formula; symmetry; functional; remark; result
Sn8La3Ge4Se24; Pmn21; ML-r2SCAN+rVV10; without LO-TO splitting; highest zone-center phonon 269 cm⁻¹
SrBaO4; P21/c; ML-HSEsol; -; formation energy -2.0 eV per atom